# Machine-learning estimates for known or invented materials (not calculations)

Formula; Symmetry; System; Functional; Remark; Result
Mn-Ni-Cd compound MnNi2Cd2; C2/m; -; ML-DFT-r2SCAN; -; bulk modulus B0 109 GPa
Al; Im-3m; dilute Rh solute; ML-DFT-r2SCAN; -; enthalpy of solution from the pure element -2.30 eV
Ba4Ga2HfSeO12; R-3m; -; ML-HSEsol; -; ΔEf -2.42 eV per atom
BaB2Ge3O4N4; P2/m; -; ML-DFT-r2SCAN; -; hole mass 3.3 m_0
fcc Au; -; selenium dissolved at low concentration; ML-DFT-r2SCAN; -; enthalpy of solution from the pure element 1.04 eV
amorphous Sn53Zn21Mo14Al12 oxide; -; -; ML-r2SCAN+rVV10; a learned potential made the glass; formation energy -1.98 eV per atom
La-Pd-Pb compound La3Pd5Pb; Imma; (120) surface plane; ML-DFT-r2SCAN; -; work function 3.17 eV
Ta2NiSe6 (tantalum nickel selenide); C2/m; -; ML-r2SCAN+rVV10; -; plasma energy ħω_p 1.74 eV
Ag(001) on NaTaO3(001) (orthorhombic perovskite structure); -; -; ML-r2SCAN+rVV10; this method failed a lab check; interface separation energy 0.63 J m-2
Nb16CuGe4C8S8; R3m; (02-21) surface; an ML model of the study of adsorption in HSE06 (starting from r2SCAN's structures); -; energy of oxygen adsorption with the Heyd–Scuseria–Ernzerhof (HSE06) functional -0.55 eV
InGaAs2 channel with an a-SrO dielectric; -; -; ML-r2SCAN with hybrid band edges; "a learned potential made the glass; this method failed a lab check"; conduction band offset of SrO with respect to InGaAs2 1.82 eV
Cd4BeO5 (cadmium beryllium oxide); I41/amd; (001) surface plane; ML-DFT-r2SCAN; -; specific surface energy 0.72 J m-2
La2Se3; Pnma; (111) surface; ML-DFT-r2SCAN; -; HCOO adsorption energy (r2SCAN) -1.83 eV
ErPt3 on Ge(001); -; -; ML-r2SCAN with HSE06 band edges; "this method failed a lab check; 4f levels left out"; φBn 0.59 eV
Sr3Ca2LaSi2P4Pd3; C2; -; ML-DFT-r2SCAN; -; ΔEf -1.14 eV per atom
glassy Se-Ga (31 at.% Ga, balance Se); -; -; ML-DFT-HSE06; a learned potential made the glass; predicted band gap (tail states excluded) 2.09 eV
Zr-Ca-Pd compound Zr6CaPd5; Immm; -; ML-DFT-r2SCAN; -; plasma energy ħω_p 3.40 eV
Ba-In-Sn compound BaIn2Sn2; P4/nmm; -; ML-DFT-r2SCAN; -; plasma energy ħω_p 4.97 eV
CuHg2AlS4 (copper mercury aluminum sulfide); I-42m; interstitial potassium (K_i), at the defect's most favorable μ limit; ML-r2SCAN with HSE06 band edges; further charges may be stable; defect formation energy at mid-gap 2.23 eV
junction between β-Al0.75In0.5Ga0.75O3 and β-AlGaO3 grown on β-Al0.5In0.25Ga1.25O3(010); -; -; an ML model of a dielectric-dependent hybrid+SOC; this method failed a lab check; valence band offset of β-Al0.75In0.5Ga0.75O3 with respect to β-AlGaO3 0.05 eV
Cd (10-10)–BiOCl monolayer interface; -; -; ML-r2SCAN+rVV10 with HSE06 band edges; this method failed a lab check; φBn -0.29 eV
CaY2MgO (calcium yttrium magnesium oxide); P4/mmm; (001) surface plane; ML-DFT-r2SCAN; -; specific surface energy 0.87 J m-2
Sr3Al2As4; Pnma; -; ML-HSEsol; -; clamped-ion dielectric permittivity ε(∞) 8.1
YCoN; Pmmn; -; ML-DFT-r2SCAN; -; intrinsic resistivity at 300 K 26.9 μΩ·cm